# Machine-learning estimates for real and hypothetical materials

Q: What does ML-r2SCAN on a learned potential's paths give for Tl_i diffusion in TlCl·H2O (Cmcm) (ion charge: 1, path: the easiest)?
A: The migration barrier is 0.19 eV.

Task: estimate the ML-r2SCAN on a learned potential's paths result for Al_i diffusion in ordered Ga0.875Al0.125P (F-43m) (ion charge: 3, path: the easiest).
Answer: migration barrier 1.28 eV

Task: estimate the ML-r2SCAN+rVV10 on a learned potential's paths result for Ca_i diffusion in calcium monosulfide (Fm-3m) (ion charge: 2, path: the easiest).
Answer: migration barrier 0.98 eV

Q: What does ML-HSE06 on a learned potential's paths give for O diffusion via vacancies in SmGaO3 (Pnma) (ion charge: -2, path: the easiest)?
A: The migration barrier is 0.51 eV.

Task: estimate the ML-r2SCAN on a learned potential's paths result for Be diffusion via vacancies in BeB2ON2 (P3m1) (ion charge: -1, path: the easiest).
Answer: migration barrier 2.15 eV

Task: estimate the ML-HSE06 on a learned potential's paths result for Ca diffusion via vacancies in Ca4HfO6 (R-3c) (ion charge: 2, path: the easiest).
Answer: migration barrier 1.31 eV

Q: What does ML-r2SCAN on a learned potential's paths give for O_i diffusion in Sr3PaO6 (P2_1/c) (path: the easiest)?
A: The migration barrier is 1.07 eV.

Q: What does ML-r2SCAN on a learned potential's paths give for O diffusion via vacancies in barium gallate (P-31m) (ion charge: -2, path: the easiest)?
A: The migration barrier is 0.62 eV.

Q: What does ML-r2SCAN on a learned potential's paths give for B_i diffusion in Pd3PbB (Pm-3m) (path: the easiest)?
A: The migration barrier is 0.70 eV.

Q: What does ML-r2SCAN on a learned potential's paths give for Pb migration by the vacancy mechanism in PbHfO3 (Amm2) (charge: 2, path: the easiest)?
A: The migration barrier is 3.11 eV.

Task: estimate the ML-HSE06 on a learned potential's paths result for Se_i diffusion in Mg3CdHgSe5 (P-1) (path: the easiest).
Answer: migration barrier 0.46 eV

Task: estimate the ML-HSE06 on a learned potential's paths result for Al_i diffusion in ordered In0.25Al0.75As (P-43m) (ion charge: 3, path: the easiest).
Answer: migration barrier 1.42 eV